Task: estimate the ML-DFT-r2SCAN result for Y2Rh4ZnSb3 (P-4m2, no. 115).
Answer: sunlight absorbed by an opaque piece 46.3 %

Q: What does ML-DFT-r2SCAN give for Ti3VGa2 (P-3m1)?
A: The sunlight absorbed by an opaque piece is 45.6 %.